## AlGaP (Al fraction 0.75)–In₀.₁₂₅Al₀.₃₇₅Ga₀.₅P heterointerface (substrate: GaAs(001))
ML-HSE06 + spin-orbit coupling results
remark: this method failed a lab check
hole barrier from the first layer into the second: -0.2 eV

## GaAs0.125Sb0.875/In0.5625Al0.3125Ga0.125As on InP(001)
ML-HSE06 + spin-orbit coupling results
remark: this method failed a lab check
hole barrier from the first layer into the second: 0.9 eV

## Zn0.625Cd0.375S/In0.0625Al0.1875Ga0.75As on GaAs(001)
ML-HSE06 + spin-orbit coupling results
remark: this method failed a lab check
hole barrier from the first layer into the second: -1.4 eV

## ZnCdSe (Zn fraction 0.875)–Zn₀.₅₆₂₅Cd₀.₁₈₇₅Mg₀.₂₅Se heterointerface (substrate: GaAs(001))
ML-HSE06 + spin-orbit coupling results
remark: this method failed a lab check
hole barrier from the first layer into the second: 0.2 eV